Machine-learned estimates follow: all values approximate what the named method would give, and none is a calculation or measurement. Some random noise has been added.

The defect binding energy (pair and separate parts all uncharged, positive means bound) that surrogate HSE06 assigns to the 1NN complex of the C_Sb substitutional defect with interstitial Na in zinc-blende GaSb is 0.67 eV.
For reference, the surrogate r2SCAN minimum segregation energy (interface minus semiconductor interior, at the most favourable site) for the NiGe/Si(001) interface with the Ta interstitial (remark: an idealized interface) is -2.4 eV.
Note that the surrogate HSE06 defect-pair binding energy for Sb at a site normally held by O and Fe substituting for Ga side by side in Ga2O3 (C2/m) (remark: all defects neutral) is 0.2 eV.
Our surrogate r2SCAN estimate of the segregation energy (negative when the best interface site is more stable than a site inside the semiconductor) for the Cr_i defect at the junction of Ti5Ge3 and Ge(001) (remark: an idealized interface) is -2.20 eV.
The defect binding energy (pair and separate parts all uncharged, positive means bound) for the nearest-neighbour configuration of a single Au atom replacing Si and the Ag interstitial in SiGe (F-43m), according to surrogate HSE06, is about 1.8 eV.
For the film-substrate work of separation (including relaxation, with the impurity remaining on the surface where it is more stable) of Pt(111)/GeO2(110) (rutile structure) with 12.6 atoms/nm² of Al between film and substrate (remark: this method failed a lab check: a work of adhesion's change between two substrates), surrogate r2SCAN+rVV10 yields 1.68 J/m2.
Evaluating the neutral binding energy (referenced to the two isolated neutral defects, positive if pairing is favoured) for one Ru atom in place of a host Si atom paired with substitutional Sb at nearest-neighbour distance in Si with surrogate HSE06 gives 1.6 eV.
Within surrogate HSE06, the binding energy (separated minus paired, all defects neutral) for the nearest-neighbour pair of Re at a site normally held by La and Cu on the La sublattice in La2O3 comes to 1.1 eV.
Note that the surrogate HSE06 pair binding energy for the nearest-neighbour pair of an extra C atom between lattice sites and the Cr_i defect in Ge (Fd-3m) (remark: all defects neutral) is 2.3 eV.
Surrogate HSE06 | the As-on-Si substitution and an interstitial Ag atom on neighbouring sites in SiGe (F-43m) | binding energy (drop in energy from two distant neutral defects to one neutral pair) | 0.0 eV
The surrogate r2SCAN energy of segregation (dopant at the optimal interface site minus dopant in the semiconductor) for vanadium at an interstitial site in the interfacial region of YPt2/Si(001) (remark: an idealized interface) is -1.1 eV.
The pair binding energy obtained with surrogate HSE06 for a pair of adjacent defects in Hf0.5Zr0.5O2 in hafnia's polar orthorhombic form, with Hf and Zr in alternate (001) planes comprising Sr at a site normally held by Hf and one Zn atom in place of a host Zr atom (remark: all defects neutral) is 0.4 eV.
The surrogate HSE06 value of the neutral-pair binding energy (positive when the pair is more stable than its separate neutral parts) for the nearest-neighbour configuration of substitutional C on the B site and Y substituting for B in bulk hexagonal BN is about 1.1 eV.
